# Properties predicted by machine learning for possibly hypothetical materials (not first-principles results)

We ran ML-r2SCAN+rVV10 with HSE06 band edges on Ir (111) deposited on rock salt-structured KCl (110) and found that its electron barrier is 3.3 eV.